Estimates for ideal, clean interfaces

Q: What does estimated r²SCAN+rVV10 give for Fm-3m TbAs(100) on P21/c Ag2SiS3(001) (remark: this method failed a lab check: work of separation)?
A: The interface separation energy is 0.72 J/m^2.

Q: What does estimated r²SCAN+rVV10 give for P63/mmc NiSb(10-11) on Cmcm LaRh(010)?
A: The interface separation energy is 2.09 J/m^2.